ML estimates for real and hypothetical materials.

hexagonal Ag2Te3 in #193 by ML-r2SCAN -> real part of the dielectric function at 633 nm -13.0
monoclinic AgAuS3 in #14 by ML-r2SCAN -> electron DOS effective mass 1.07 mₑ
TiTeO4 in Pnna by ML-r2SCAN shifted to the HSE06 gap -> threshold energy for direct absorption of 1 per micrometer 3.90 eV
Ti2Ni2GaSb in I-42d, Mn on Sb's site by ML-HSE06 (remark: further charges may be stable) -> E_CBM - E(+/0) 0.55 eV